La26.9Si10.4Y4.1O41N17.6 glass was studied in ML-hybrid DFT (HSE06) (remark: a learned potential made the glass), where its predicted electronic band gap taking tail states into account equals 3.7 eV. amorphous Si56Ti31Y13 oxynitride with 30% N was studied in ML-hybrid DFT (HSE06) (remark: a learned potential made the glass), where its predicted electronic band gap taking tail states into account equals 3.2 eV. amorphous Ge81Ta19 oxide was studied in ML-DFT (r2SCAN) (remark: a learned potential made the glass), where its predicted electronic band gap taking tail states into account equals 3.9 eV. Sc19.8Si15.7Y5.8O37N21.7 glass was studied in ML-hybrid DFT (HSE06) (remark: a learned potential made the glass), where its predicted electronic band gap taking tail states into account equals 4.0 eV. Within ML-r²SCAN+D3, germanium-silicon-antimony-tellurium-selenium glass (29 at.% Ge, 17 at.% Si, 20 at.% Sb, 29 at.% Te and 5 at.% Se) (remark: a learned potential made the glass) is found to have a predicted E_g excluding tail states of 1.1 eV. Si32.3Mg4.3Y2.3O38.5N22.6 glass was studied in ML-DFT (r2SCAN) (remark: a learned potential made the glass), where its predicted electronic band gap taking tail states into account equals 3.5 eV. Within ML-DFT (r2SCAN), amorphous S60Y28Ti12 oxide (remark: a learned potential made the glass) is found to have a predicted electronic band gap taking tail states into account of 3.0 eV. Within ML-hybrid DFT (HSE06), germanium-antimony glass (27 at.% Ge and 73 at.% Sb) (remark: a learned potential made the glass) is found to have a predicted E_g excluding tail states of 1.2 eV. Al16.8Si14.2Ta6.3O49.6N13.2 glass was studied in ML-hybrid DFT (HSE06) (remark: a learned potential made the glass), where its predicted electronic band gap taking tail states into account equals 4.0 eV. Si21.1Sc10.2La7.8O44.5N16.5 glass was studied in ML-DFT (r2SCAN) (remark: a learned potential made the glass), where its predicted electronic band gap taking tail states into account equals 3.3 eV. Within ML-DFT (r2SCAN), Si16.2La8.4Ta7.4Sc1.7O66.2 glass (remark: a learned potential made the glass) is found to have a predicted electronic band gap taking tail states into account of 4.2 eV. Si15.1Y13.5La12.2O40.3N19 glass was studied in ML-DFT (r2SCAN) (remark: a learned potential made the glass), where its predicted electronic band gap taking tail states into account equals 3.1 eV. Within ML-hybrid DFT (HSE06), silicon-arsenic-tellurium-selenium glass (7 at.% Si, 11 at.% As, 75 at.% Te and 7 at.% Se) (remark: a learned potential made the glass) is found to have a predicted E_g excluding tail states of 1.3 eV. amorphous Mg49Ge34Au17 oxide was studied in ML-DFT (r2SCAN) (remark: a learned potential made the glass), where its predicted electronic band gap taking tail states into account equals 3.1 eV. Within ML-hybrid DFT (HSE06), amorphous Si20Sb12Se46Te22 (remark: a learned potential made the glass) is found to have a predicted E_g excluding tail states of 2.1 eV. amorphous Ti47Ga44La9 oxynitride with 22% N was studied in ML-hybrid DFT (HSE06) (remark: a learned potential made the glass), where its predicted electronic band gap taking tail states into account equals 3.4 eV. arsenic-tellurium-sulfur glass (29 at.% As, 47 at.% Te and 24 at.% S) was studied in ML-r²SCAN+D3 (remark: a learned potential made the glass), where its predicted E_g excluding tail states equals 1.2 eV. Y16.8Si13.8Al5.4Ti2.3O54.3N7.4 glass was studied in ML-hybrid DFT (HSE06) (remark: a learned potential made the glass), where its predicted electronic band gap taking tail states into account equals 4.2 eV. Within ML-hybrid DFT (HSE06), amorphous Al54S26Ta20 oxide (remark: a learned potential made the glass) is found to have a predicted electronic band gap taking tail states into account of 5.0 eV. Within ML-DFT (r2SCAN), amorphous Al60La34Mg6 oxide (remark: a learned potential made the glass) is found to have a predicted electronic band gap taking tail states into account of 4.1 eV. amorphous Al48As38Y14 oxide was studied in ML-hybrid DFT (HSE06) (remark: a learned potential made the glass), where its predicted electronic band gap taking tail states into account equals 5.0 eV. Ta30.2O58.7N11.2 glass was studied in ML-DFT (r2SCAN) (remark: a learned potential made the glass), where its predicted electronic band gap taking tail states into account equals 2.8 eV. Within ML-r²SCAN+D3, gallium-silicon-tellurium-sulfur glass (18 at.% Ga, 11 at.% Si, 11 at.% Te and 60 at.% S) (remark: a learned potential made the glass) is found to have a predicted E_g excluding tail states of 1.6 eV. Within ML-DFT (r2SCAN), Si29.9Y4.1Al3O48.6N14.5 glass (remark: a learned potential made the glass) is found to have a predicted electronic band gap taking tail states into account of 3.8 eV. germanium-arsenic-selenium glass (40 at.% Ge, 19 at.% As and 41 at.% Se) was studied in ML-r²SCAN+D3 (remark: a learned potential made the glass), where its predicted E_g excluding tail states equals 1.4 eV. Within ML-hybrid DFT (HSE06), germanium-arsenic-selenium glass (17 at.% Ge, 29 at.% As and 54 at.% Se) (remark: a learned potential made the glass) is found to have a predicted E_g excluding tail states of 2.1 eV. amorphous Ge9S53Se38 was studied in ML-hybrid DFT (HSE06) (remark: a learned potential made the glass), where its predicted E_g excluding tail states equals 2.7 eV. amorphous La62Sb34Y4 oxide was studied in ML-hybrid DFT (HSE06) (remark: a learned potential made the glass), where its predicted electronic band gap taking tail states into account equals 4.4 eV. Within ML-hybrid DFT (HSE06), a-Si0.37Sc0.32La0.25Ti0.06O1.184N0.354 (remark: a learned potential made the glass) is found to have a predicted electronic band gap taking tail states into account of 3.9 eV. Within ML-DFT (r2SCAN), Si25.7Ti11.6O38.9N23.8 glass (remark: a learned potential made the glass) is found to have a predicted electronic band gap taking tail states into account of 1.9 eV. Within ML-r²SCAN+D3, germanium-arsenic-tellurium-selenium glass (11 at.% Ge, 8 at.% As, 48 at.% Te and 33 at.% Se) (remark: a learned potential made the glass) is found to have a predicted E_g excluding tail states of 1.2 eV. Within ML-hybrid DFT (HSE06), a-(MgO)0.61(SiO2)0.26(Al2O3)0.13 (remark: a learned potential made the glass) is found to have a predicted electronic band gap taking tail states into account of 5.0 eV.